# ML estimates for real and hypothetical materials

ML-r²SCAN+rVV10 gives orthorhombic Ga3SiCN3 (space group Pmn2_1) a bulk modulus K of 211 GPa.